Estimated by a model fitted to DFT

Formula; Symmetry; System; Functional; Result
monoclinic HfO2; -; 1NN complex of interstitial N with Ba on the Hf sublattice; ML-HSE06; binding energy (attraction positive) for Ba_Hf(-2) + N_i(+1) → Ba_Hf–N_i(-1) 1.45 eV
3C-SiC; F-43m; V_C defect paired with substitutional Pd on the C site at nearest-neighbour distance; ML-HSE06; energy lowering upon pairing, Pd_C(-1) + v_C(0) → Pd_C–v_C(-1) 2.83 eV
diamond cubic Si; -; Ag on Si's site next to a vacancy of Si; surrogate HSE06; binding energy (positive if they attract) (Fermi level at mid-gap) 3.18 eV